Output of a DFT surrogate for known or invented materials (not simulated directly).

ML-r²SCAN shifted to the HSE06 gap gives Ca₂PaN₃ (space group Immm, orthorhombic) a refractive index n (λ → ∞) of 2.48.
ML-DFT (r2SCAN) predicts that PrPdSi₂ (space group Cmcm, orthorhombic) has an elastic tensor component C13 of 84 GPa.
ML-DFT (r2SCAN) gives SrSi₂B₂O₈ (space group Pnma, orthorhombic) a Fröhlich electron-phonon coupling parameter for holes of 11.5.
ML-r²SCAN shifted to the HSE06 gap predicts that BaPdO₃ (space group R-3c, rhombohedral) has a refractive index n (λ → ∞) of 3.04.
ML-DFT (r2SCAN) predicts that BaNiPdAl₅ (space group Imm2, orthorhombic) has an incompressibility K of 71 GPa.
ML-DFT (r2SCAN) gives Zn5Cu5Tc2Pt3 (space group Cm) a reflectivity at 650 nm of 63.3 %.
ML-DFT (r2SCAN) predicts that ZnMoN2 (space group P63/mmc) has a m_h* (ab plane) of 0.53 m0.
ML-DFT (r2SCAN) gives TlLi₂LaSb₂ (space group P-3m1, trigonal) a m_h* (ab plane) of 0.36 m0.